- Ho2ZrS5 [Pnma], at 300 K: ML-r²SCAN+rVV10 lattice thermal conductivity κl in the absence of isotopic disorder 3.6 W/m·K
- InNiBaO4 [P-1]: ML-r²SCAN+U formation enthalpy -1.87 eV per atom